Estimates for ideal, clean interfaces

- Mo2B(001) grown on La3TaO7(001): surrogate r²SCAN+rVV10 (remark: this method failed a lab check: work of separation) separation work 1.7 J/m²
- Mo3Ga(110) grown on SiC(110) [F-43m]: surrogate r²SCAN+rVV10 (remark: this method failed a lab check: work of separation) separation work 4 J/m²
- NbPd3(001) grown on AlInAs2(100) [zincblende (110)]: surrogate r²SCAN+rVV10 (remark: this method failed a lab check: work of separation) separation work 2.5 J/m²
- Cmcm CrB(010) on Pnma PdGe(011): surrogate r²SCAN+rVV10 separation work 3 J/m²
- ZrTe2(0001) grown on Cs2TeBr6(111): surrogate r²SCAN+rVV10 (remark: this method failed a lab check: work of separation) separation work 0.2 J/m²
- MoP(10-10) grown on Ta2Se(001): surrogate r²SCAN+rVV10 separation work 0.6 J/m²
- P63/mmc Os(0001) on Pm-3m HoTl(111): surrogate r²SCAN+rVV10 separation work 3.2 J/m²
- P-6m2 NbN(10-10) on P63/mmc Be(0001): surrogate r²SCAN+rVV10 separation work 2.2 J/m²
- cubic ZrO2(110) grown on MnS(100): surrogate r²SCAN+rVV10 separation work 1.5 J/m²
- ZrGe(010) grown on PtTe2(0001): surrogate r²SCAN+rVV10 separation work 1.3 J/m²
- cubic La(111) grown on Co2MnSi(111): surrogate r²SCAN+rVV10 separation work 3.7 J/m²
- Ba4Sb2O(001) grown on BeTe(110): surrogate r²SCAN+rVV10 separation work 0.3 J/m²